Q: What does ML-r2SCAN+rVV10 with HSE06 band edges give for a film of Ama2 Sr2SnS4(010) on R3m InSe(0001)?
A: The barrier height for electrons going from InSe to Sr2SnS4 is 2.7 eV.

Q: What does ML-r2SCAN+rVV10 with HSE06 band edges give for a film of P-62m CaP(10-10) on P-3m1 BaMg2P2(0001)?
A: The barrier height for electrons going from BaMg2P2 to CaP is 0.1 eV.

Task: estimate the ML-r2SCAN+rVV10 with HSE06 band edges result for a film of P-43m Cu3TaS4(110) on Pm-3m BaSnO3(110), coincidence cell 2.
Answer: barrier height for electrons going from BaSnO3 to Cu3TaS4 2.5 eV

Q: What does ML-r2SCAN+rVV10 with HSE06 band edges give for a film of Fm-3m CsF(100) on Imma Zn2SnO4(010) [spinel (110)]?
A: The barrier height for electrons going from Zn2SnO4 to CsF is 2.1 eV.